Estimates for ideal, clean interfaces

With estimated r2SCAN+rVV10, we obtain for P63/mmc BaAgP(0001) on P-3m1 Nd2O2Se(0001) a work of separation of 0.42 J/m².
With estimated r2SCAN+rVV10, we obtain for Pm-3m PrMg(100) on P41212 SiO2(001) (remark: this method failed a lab check: work of separation) a work of separation of 2.85 J/m².
Calculations on P63/mmc CuS(0001) on I-42d MgGeP2(110) with estimated r2SCAN+rVV10 (remark: this method failed a lab check: work of separation) yield a work of separation of 0.87 J/m².
With estimated r2SCAN+rVV10, we obtain for P6$_3$/mmc cadmium (10-10) on a Cmcm BaPd (010) substrate a work of separation of 1.32 J/m².
With estimated r2SCAN+rVV10, we obtain for Pm-3m YZn(111) on Im-3m Li(100) a work of separation of 1.59 J/m².
Calculations on C2/m Ni$_3$Sn$_4$ (001) on a Fm-3m indium monotelluride (111) substrate with estimated r2SCAN+rVV10 yield a work of separation of 1.27 J/m².
Calculations on I4$_1$/amd yttrium disilicide (001) on a P4/nmm lanthanum copper oxysulfide (001) substrate with estimated r2SCAN+rVV10 (remark: this method failed a lab check: work of separation) yield a work of separation of 2.34 J/m².
With estimated r2SCAN+rVV10, we obtain for P6$_3$/mmc lithium peroxide (11-20) on a Pn-3m SiC$_2$N$_4$ (110) substrate a work of separation of 0.65 J/m².
With estimated r2SCAN+rVV10, we obtain for P6$_3$/mmc titanium monoselenide (10-10) on a F-43m indium antimonide (100) substrate (remark: this method failed a lab check: work of separation) a work of separation of 1.24 J/m².
Calculations on R-3c aluminum fluoride (01-12) on an I4/mmm Sr$_4$As$_2$O (001) substrate with estimated r2SCAN+rVV10 yield a work of separation of 0.64 J/m².
With estimated r2SCAN+rVV10, we obtain for P2$_1$/m Pt$_6$Si$_5$ (001) on a Fm-3m cesium fluoride (100) substrate (remark: this method failed a lab check: work of separation) a work of separation of 0.41 J/m².
With estimated r2SCAN+rVV10, we obtain for P42/mnm Ti2N(110) on P63/mmc MoTe2(0001) (remark: this method failed a lab check: work of separation) a work of separation of 1.84 J/m².
With estimated r2SCAN+rVV10, we obtain for Cmcm hafnium digermanide (001) on a R-3c titanium(III) oxide (01-12) substrate a work of separation of 1.67 J/m².
Calculations on Pa-3 palladium diantimonide (110) on an I-4 boron arsenate (100) substrate with estimated r2SCAN+rVV10 (remark: this method failed a lab check: work of separation) yield a work of separation of 0.57 J/m².
With estimated r2SCAN+rVV10, we obtain for Pm-3m HfIr$_3$ (110) on a Fm-3m lithium antimonide (110) substrate (remark: this method failed a lab check: work of separation) a work of separation of 2.66 J/m².
With estimated r2SCAN+rVV10, we obtain for Pmn2$_1$ tungsten ditelluride (001) on a P6/mmm magnesium diboride (10-10) substrate a work of separation of 1.2 J/m².